Surrogate-model predictions for possibly hypothetical materials.

Compound  Symmetry  Case  Theory  Remark  Result
β-Al₀.₂₅In₀.₂₅Ga₁.₅O₃/β-Ga₁.₇₅In₀.₂₅O₃, (010) orientation, at the in-plane lattice constant of β-AlIn₀.₂₅Ga₀.₇₅O₃  -  -  an ML model of a dielectric-dependent hybrid + spin-orbit coupling  this method failed a lab check  hole barrier from the first layer into the second 0.05 eV
Zr₂Si/diamond(111) metal-semiconductor junction  -  -  ML-r2SCAN with HSE06 band edges  this method failed a lab check  electron barrier 4.05 eV
BaHf(PO4)2  C2/m  P on Hf's site  ML-DD-RSH-CAM  further charges may be stable  transition level above valence band (0/-1) 5.87 eV
Na₂BaO₂  #141  (100) surface  ML-r2SCAN meta-GGA  -  surface energy 0.47 J/m2
melt-quenched amorphous Se₅₇Sb₁₉Ga₁₈Ge₆  -  -  an ML model of a learned potential  -  density 4.95 g/cm³
InAlHfO5  P2/m  -  ML-r2SCAN+rVV10  -  formation energy -3.00 eV/atom
Co2TiO4  Pbam  (111) surface  ML-r2SCAN meta-GGA  -  ionization potential 4.77 eV
melt-quenched amorphous B₀.₆₁Mg₀.₂₆Ge₀.₁₃O₀.₈₆N₀.₃₉  -  -  ML-r2SCAN+rVV10  a learned potential made the glass  density 2.67 g/cm³
UNa₂SiO₆  #84  -  ML-r2SCAN meta-GGA  -  electronic permittivity 3.08
SnAlFe₂  #225  (311) surface  ML-r2SCAN meta-GGA  -  work function 4.24 eV
amorphous Si75Zr18Al7 oxynitride with 41% N  -  -  ML-r2SCAN with HSE06's shift  a learned potential made the glass; this method failed a lab check  predicted Tauc gap 3.89 eV
melt-quenched amorphous Si₇₄Sb₂₆  -  -  ML-r2SCAN+D3  a learned potential made the glass  formation energy -0.20 eV/atom
Si₃As₂O₉  #185  -  ML-r2SCAN meta-GGA  -  shear modulus 25.3 GPa
Zn₃P₂(100)/Au(110)  -  -  ML-r2SCAN+rVV10  this method failed a lab check  work of separation 1.74 J/m²
melt-quenched amorphous SiO₂-Y₂O₃-Ta₂O₅ (molar ratio 90.1:7.7:2.2)  -  -  ML-r2SCAN meta-GGA  a learned potential made the glass  formation energy -3.02 eV/atom
Si covered by amorphous Ga₀.₉La₀.₁O₁.₅  -  -  ML-r2SCAN with hybrid band edges  a learned potential made the glass; this method failed a lab check  electron barrier -0.22 eV
gallium telluride  #14  -  ML-r2SCAN and r2SCAN+rVV10  -  electronic permittivity 8.7
melt-quenched amorphous SiO₂-La₂O₃ (molar ratio 75.8:24.2)  -  -  ML-r2SCAN meta-GGA  a learned potential made the glass  predicted gap with tail states 4.57 eV
GaLa₂  #194  (21-30) surface  ML-DFT (PBEsol)  -  surface energy 0.90 J/m2
TaC/GaSb(100) metal-semiconductor junction  -  -  ML-r2SCAN meta-GGA  -  interface energy 1.58 J/m²
Co(0001)/LaScO₃(001) (orthorhombic perovskite structure) interface  -  -  ML-r2SCAN+rVV10  this method failed a lab check  work of separation 1.55 J/m²
H₆Ru₂C₁₀SClO₂  #6  -  ML-r2SCAN+rVV10  -  bulk modulus 26.8 GPa
melt-quenched amorphous Ge₆₁S₂₂Sb₁₇  -  -  ML-r2SCAN+rVV10  a learned potential made the glass  Young's modulus 54 GPa
Cu₃RhHf₈  #123  -  ML-r2SCAN meta-GGA  -  plasma frequency 3.45 eV